{"formula": "Cu3SiO2(PO4)2", "sg": "P21/m", "case": "Cu and Si on each other's sites, charge: 0", "xc": "ML-DFT-r2SCAN", "energy to exchange two nearby atoms [eV]": 3.18}
{"formula": "orthorhombic Sr₂In₂O₅(100)/sulvanite-type Cu₃TaTe₄(100) junction", "xc": "ML-r2SCAN+rVV10", "remark": "this method failed a lab check", "work of separation [J/m²]": 1.16}
{"formula": "InIrHo₄(100)", "sg": "F-43m, cubic", "xc": "ML-DFT-r2SCAN", "work function [eV]": 3.11}
{"formula": "SiP2", "sg": "Pbam", "case": "Se on P's site", "xc": "ML-DFT-HSE06", "remark": "further charges may be stable", "transition level above valence band (0/-1) [eV]": 1.83}
{"formula": "Bi₇Cs₃O₉Te₃", "sg": "P6₃, hexagonal", "xc": "ML-DFT-r2SCAN", "energy of formation [eV per atom]": -1.17}
{"formula": "Im-3m Fe(110) on Pm-3m BaZrO3(100)", "xc": "ML-r2SCAN+rVV10 with HSE06 band edges", "remark": "this method failed a lab check", "electron barrier [eV]": 1.32}
{"formula": "Gd3AlCrS7", "sg": "P1", "case": "Gd vacancy", "xc": "ML-DFT-HSE06", "remark": "further charges may be stable", "transition level above valence band (+1/0) [eV]": 0.18}
{"formula": "junction between MgS₀.₃₁₂₅Se₀.₆₈₇₅ and AlSb, (001) orientation, at the in-plane lattice constant of InP", "xc": "ML-HSE06+SOC", "remark": "this method failed a lab check", "hole barrier from the first layer into the second [eV]": -2.48}
{"formula": "TiO2", "sg": "Pbcn", "case": "Ga on Ti's site, in the growth that favours it most", "xc": "ML-r2SCAN with HSE06 band edges", "remark": "further charges may be stable", "formation energy with Fermi level in mid gap [eV]": 0.48}
{"formula": "Ca2Pt(OH)8", "sg": "P21/c", "xc": "ML-DFT-r2SCAN", "static permittivity": 7.9}
{"formula": "junction between Si₀.₈₄₃₇₅Sn₀.₁₅₆₂₅ and Si₀.₁₅₆₂₅Ge₀.₈₄₃₇₅, (110) orientation, at the in-plane lattice constant of Al₀.₁₈₇₅Ga₀.₈₁₂₅As", "xc": "ML-HSE06+SOC", "remark": "this method failed a lab check", "electron barrier from the first layer into the second [eV]": 0.30}
{"formula": "Sn in the Ag matrix (T = 750 K)", "xc": "ML-DFT-r2SCAN", "free energy of segregation to grain boundaries [eV]": -0.13}
{"formula": "Bi", "sg": "R-3m", "case": "dilute Ti solute", "xc": "ML-r2SCAN+rVV10", "heat of solution from its element [eV]": 1.36}
{"formula": "Dy2Zn17", "sg": "R-3m", "case": "(0001) surface", "xc": "ML-DFT-r2SCAN", "work function [eV]": 4.14}
{"formula": "a-Ti₂₇Al₇.₆O₆₅.₄", "xc": "ML-DFT-r2SCAN", "remark": "a learned potential made the glass", "static dielectric constant": 24.8}
{"formula": "InZn₂Ca", "sg": "Fm-3m, cubic", "xc": "ML-DFT-r2SCAN", "plasma frequency [eV]": 7.03}